Sr₃O₂(AsO₄) (Cmc2₁, No. 36) / ML-DD-r2SCANH with spin-orbit coupling / DD-r²SCANH E_g(min. direct) − E_g(fundamental) 0.047 eV
CoSc4SbNb6O24 (P-1) / ML-r²SCAN / net spin moment 0.001 μ_B/atom
Sc₆Ru₅Ga (Immm, No. 71) / ML-r²SCAN / hyperbolic bandwidth 0.000 eV
amorphous Ni58B25W17 / ML-r²SCAN (remark: a learned potential made the glass) / bond length (mean) 2.422 Å
Ca₂IO₅ (C2, No. 5) / ML-r2SCAN shifted to the HSE06 gap / photovoltaic efficiency limit of a 0.5 μm film from direct optical transitions 7.7 %
Cu₉Cd₃SnSb₃P₁₃ (P1, No. 1) / ML-HSE / volume 19.6 Å3/atom
Ga₃Al₂Si₄ (Cmcm, No. 63), (001)-oriented surface / ML-r²SCAN / azimuthally averaged tensile surface stress 0.65 N/m
Sr₈Pt₇ZrTe₈O₄₈ (P312, No. 149) / ML-r2SCAN shifted to the HSE06 gap / photon energy at which the direct absorption coefficient reaches 1 μm⁻¹ 4.18 eV